{"compound": "monolayer arsenene on Mg(0001)", "method": "ML-r2SCAN+rVV10 with HSE06 band edges", "remark": "this method failed a lab check", "n-type SBH [eV]": 0.56}
{"compound": "monolayer BiOCl on Mo(111)", "method": "ML-r2SCAN+rVV10 with HSE06 band edges", "remark": "this method failed a lab check", "n-type SBH [eV]": -0.55}
{"compound": "1L-ZrNCl/Cu3Au(111)", "method": "ML-r2SCAN+rVV10 with HSE06 band edges", "remark": "this method failed a lab check", "n-type SBH [eV]": 0.23}
{"compound": "1L-Bi2Te3/Ag(100)", "method": "ML-r2SCAN+rVV10 with HSE06 band edges", "remark": "this method failed a lab check", "n-type SBH [eV]": -0.81}
{"compound": "1L-Bi2Te3/Cd(0001)", "method": "ML-r2SCAN+rVV10 with HSE06 band edges", "remark": "this method failed a lab check", "n-type SBH [eV]": -0.80}
{"compound": "1L-HfSe2/NbS2", "method": "ML-r2SCAN+rVV10 with HSE06 band edges", "remark": "this method failed a lab check", "n-type SBH [eV]": 1.19}
{"compound": "monolayer WSe2 on Sc(10-10)", "method": "ML-r2SCAN+rVV10 with HSE06 band edges", "remark": "this method failed a lab check", "n-type SBH [eV]": 0.85}
{"compound": "1L-h-BN/TiC(100)", "method": "ML-r2SCAN+rVV10 with HSE06 band edges", "remark": "this method failed a lab check", "n-type SBH [eV]": 3.08}
{"compound": "1L-ZrSe3/ZrSiTe", "method": "ML-r2SCAN+rVV10 with HSE06 band edges", "remark": "this method failed a lab check", "n-type SBH [eV]": 0.41}
{"compound": "1L-PdS2/MoSi2(110)", "method": "ML-r2SCAN+rVV10 with HSE06 band edges", "remark": "this method failed a lab check", "n-type SBH [eV]": 0.67}
{"compound": "monolayer SnSe2 on NbN(100)", "method": "ML-r2SCAN+rVV10 with HSE06 band edges", "remark": "this method failed a lab check", "n-type SBH [eV]": 0.02}
{"compound": "monolayer phosphorene on In(001)", "method": "ML-r2SCAN+rVV10 with HSE06 band edges", "remark": "this method failed a lab check", "n-type SBH [eV]": 0.35}